# Predictions of a model fitted to DFT for real and hypothetical materials (not simulated directly)

## Ni$_{5}$Ga$_{3}$/Si (001) contact, with Pd segregation
ML-r2SCAN results
interfacial energy γ: 0.3 J/m2

## YGe/ZnTe (001) contact
ML-r2SCAN results
interfacial energy γ: -0.3 J/m2

## PdCu on GaP(110)
ML-r2SCAN results
interfacial energy γ: 0.1 J/m2

## Nb2Se on Ge(111)
ML-r2SCAN results
interfacial energy γ: 0.4 J/m2

## Er$_{2}$Pt/Ge (111) contact
ML-r2SCAN results
interfacial energy γ: -0.5 J/m2

## VIr/CdSe (0001) contact
ML-r2SCAN results
interfacial energy γ: 1.2 J/m2

## ScNiSi on InAlP2(001)
ML-r2SCAN results
interfacial energy γ: 0.0 J/m2

## V$_{3}$B$_{2}$/4H-SiC (000$\bar{1}$) contact
ML-r2SCAN results
interfacial energy γ: 2.7 J/m2

## YRh$_{5}$/BP (001) contact
ML-r2SCAN results
interfacial energy γ: -0.2 J/m2

## Sc$_{5}$Si$_{3}$/BP (001) contact
ML-r2SCAN results
interfacial energy γ: 0.6 J/m2

## Nb$_{4}$N$_{5}$/CdTe (110) contact
ML-r2SCAN results
interfacial energy γ: 1.5 J/m2

## ZrSi/ZnTe (110) contact
ML-r2SCAN results
interfacial energy γ: 0.7 J/m2

## Zr$_{6}$FeAl$_{2}$/Si (111) contact, with La segregation
ML-r2SCAN results
interfacial energy γ: -0.4 J/m2

## Sb/AlN (000$\bar{1}$) contact
ML-r2SCAN results
interfacial energy γ: 1.9 J/m2

## NbZn3 on 3C-SiC(001)
ML-r2SCAN results
interfacial energy γ: 2.1 J/m2

## RuSb on InAlAs2(110)
ML-r2SCAN results
interfacial energy γ: 0.7 J/m2

## NbB/AlAs (001) contact
ML-r2SCAN results
interfacial energy γ: 1.8 J/m2

## VB$_{2}$/Si (001) contact
ML-r2SCAN results
interfacial energy γ: 1.8 J/m2

## Ca2In on Si(001)
ML-r2SCAN results
interfacial energy γ: 0.0 J/m2

## HfZn$_{2}$/BP (110) contact
ML-r2SCAN results
interfacial energy γ: 1.0 J/m2

## NbH$_{2}$/CdTe (110) contact
ML-r2SCAN results
interfacial energy γ: 1.1 J/m2

## WSi$_{2}$/CdS (0001) contact
ML-r2SCAN results
interfacial energy γ: 1.7 J/m2

## PdCu on 3C-SiC(001)
ML-r2SCAN results
interfacial energy γ: 0.7 J/m2

## YSb/ZnO (10$\bar{1}$0) contact
ML-r2SCAN results
interfacial energy γ: -1.9 J/m2

## Rh$_{2}$Si/CdTe (110) contact
ML-r2SCAN results
interfacial energy γ: 1.1 J/m2

## Nb$_{3}$In/InAlAs$_{2}$ (001) contact
ML-r2SCAN results
interfacial energy γ: 0.4 J/m2

## NbRh3 on Si(111), with segregated Bi
ML-r2SCAN results
interfacial energy γ: -0.4 J/m2

## PdIn on Si(001)
ML-r2SCAN results
interfacial energy γ: 0.7 J/m2

## Pd on Si(111), with segregated P
ML-r2SCAN results
interfacial energy γ: -3.6 J/m2

## RhIn/β-Ga$_{2}$O$_{3}$ (100) contact
ML-r2SCAN results
interfacial energy γ: 1.1 J/m2

## TiB$_{2}$/AlGaN$_{2}$ (000$\bar{1}$) contact
ML-r2SCAN results
interfacial energy γ: 0.7 J/m2

## PtSn/AlSb (001) contact
ML-r2SCAN results
interfacial energy γ: 0.2 J/m2